1. BiAlxY1−xO3 (x = 0.25)/SrZrxTi1−xO3 (x = 0.75) heterojunction (substrate: BiScO3(001)): an ML model of a dielectric-dependent hybrid + SOC (remark: this method failed a lab check) VBO (BiAl0.25Y0.75O3 − SrZr0.75Ti0.25O3) 1.2 eV